Values estimated by a neural network for possibly hypothetical materials (not calculations).

| crystal | space group | case | functional | remark | result |
|---|---|---|---|---|---|
| amorphous La0.6Sc0.4O1.5 on monolayer MoS2 | - | - | ML-r²SCAN with hybrid band edges | a learned potential made the glass; this method failed a lab check | conduction-band edge of La0.6Sc0.4O1.5 above that of MoS2 3.7 eV |
| Ni2CuTe4 | Imma | - | ML-DFT (r2SCAN) | - | bare plasma frequency ω_pl 3.8 eV |
| dibarium titanate | Pnma | oxygen-site vacancy | ML-hybrid DFT (HSE06) | further charges may be stable | (+/0) level relative to the valence band maximum 3.9 eV |
| GaSb/In0.5Al0.25Ga0.25As on In0.375Al0.625Sb(001) | - | - | ML-HSE06 + spin-orbit coupling | this method failed a lab check | valence-band edge of GaSb above that of In0.5Al0.25Ga0.25As 0.4 eV |
| copper aluminum dioxide | R-3m | temperature: 300 | ML-DFT (r2SCAN) | - | isotropic average of the lattice thermal conductivity tensor at room temperature without isotopic disorder (phonon Boltzmann equation, r2SCAN meta-GGA) 64 W/mK |
| Si25.3Y10.3O61.2N3.2 glass | - | - | ML-DFT (r2SCAN) | a learned potential made the glass | formation energy -3.0 eV/atom |
| As2S3 in bilayer form | - | - | ML-r²SCAN+rVV10 | this method failed a lab check | separation work 0.26 J/m2 |
| Sr11.7Y11.7Ta8.7Si5.7O62.3 glass | - | - | ML-DFT (r2SCAN) | a learned potential made the glass | predicted E_g including tail states 4.1 eV |
| ZrGa2 contact to Si(111), with Ag segregated at the interface | - | - | ML-r²SCAN with HSE06 band edges | this method failed a lab check | Φ_Bn 0.4 eV |
| Sm4VSn3Ir4 | Immm | (011) surface | ML-DFT (r2SCAN) | - | E_vac − E_F 3.3 eV |
| germanium-antimony-tellurium glass (33 at.% Ge, 18 at.% Sb and 49 at.% Te) | - | - | ML-r²SCAN+rVV10 | a learned potential made the glass | mass per unit volume 5.7 g/cm^3 |
| ScGa3N4 | Cm | interstitial Ga, in the growth that favours it most | ML-r²SCAN with HSE06 band edges | further charges may be stable | defect formation energy with E_F halfway between the VBM and CBM 3.4 eV |